# Values estimated by a neural network (not first-principles results)

When Rb2CeNi3S6 (Fmmm) (at 300 K) is calculated with ML-r²SCAN, the lattice thermal conductivity κ_pure of isotopically pure material is 1.8 W/m·K.